Formula	Space group	Theory	Predicted blueshift of the absorption onset from the bandgap [eV]
LiHg2InS4	I-42m	ML-r2SCAN+rVV10 shifted to the HSE06 gap	0.02
FePtSb6	C2/m	ML-r2SCAN+rVV10 shifted to the HSE06 gap	0.24
La2HPO2	C2/c	ML-r2SCAN shifted to the HSE06 gap	0.19
(NH3OH)3AsO4	R3c	ML-r2SCAN+rVV10 shifted to the HSE06 gap	0.46